Rough figures, taken from calculations and perturbed at random

{"formula": "monoclinic HfO₂", "sg": "P2₁/c, monoclinic", "case": "migration of the Pd interstitial, q=0", "xc": "approximate DFT-r2SCAN", "(1 0 0) in-plane migration barrier [eV]": 2.4}